A fitted model's guesses (not simulated directly).

ML-r2SCAN with HSE06 band edges gives K_Ba in Ba3PbTe4 (Cmcm) (remark: further charges may be stable) a transition level ε(0/-1) measured from the VBM of 0.09 eV.
ML-DD-RSH-CAM gives V_P in KPrP4O12 (C2/c) (remark: further charges may be stable; 4f levels left out) a transition level ε(0/-1) measured from the VBM of 4.84 eV.
ML-HSE06 predicts that Sb_Ga in Sr3GaSb3 (Cmce) (remark: further charges may be stable) has a transition level ε(0/-1) measured from the VBM of 0.73 eV.
ML-r2SCAN+rVV10 with HSE06 band edges predicts that V_O in Ra2CuO2Cl (R-3m) (remark: further charges may be stable) has a transition level ε(0/-1) measured from the VBM of 3.55 eV.
ML-HSE06 predicts that Al_C in N4C (R-3m) (remark: further charges may be stable) has a transition level ε(0/-1) measured from the VBM of 2.30 eV.
ML-r2SCAN+rVV10 with HSE06 band edges gives Be vacancy in Mg4Be8Te3Se3S6 (Cm) (remark: further charges may be stable) a transition level ε(0/-1) measured from the VBM of 0.81 eV.
ML-HSE06 predicts that U_La in La6UO12 (P-62m) (remark: further charges may be stable) has a transition level ε(0/-1) measured from the VBM of 3.51 eV.
ML-r2SCAN with HSE06 band edges predicts that Co_O in melilite-type Ba2ZnGe2O7 (remark: further charges may be stable) has a transition level ε(0/-1) measured from the VBM of 4.09 eV.